# Learned estimates of DFT results for known or invented materials (not simulated directly)

Crystal; Space group; Case; Theory; Result
orthorhombic CsLuH4; Pnma; -; ML-HSE06; electronic polarisability 11.4 Å³ per formula unit
monoclinic GdY17Ga6O36; Cm; -; ML-DD-r2SCANH with spin-orbit coupling; excess of the least direct gap over the band gap by DD-r2SCANH 0.027 eV
Cs9PTe3; Pm-3m; (310) surface, from the bulk band edges; ML-HSE06; electron affinity 0.78 eV
trigonal MnCuC; P3m1; -; ML-r2SCAN; size of the spin polarisation at Fermi level 1.8 %
monoclinic Na2Cu(TaO3)4; P2_1/c; -; ML-r2SCAN; gap slope with pressure -4 meV/GPa
cubic RuRhCuGe; F-43m; -; ML-r2SCAN; interband ε2 (0.5 eV) 50
Ga4CrCo5; P4/mmm; -; ML-r2SCAN; states at the Fermi level 0.436 per eV per atom
monoclinic K3Na2InBr6; C2/m; -; ML-r2SCAN+rVV10; widest phonon gap 1 cm-1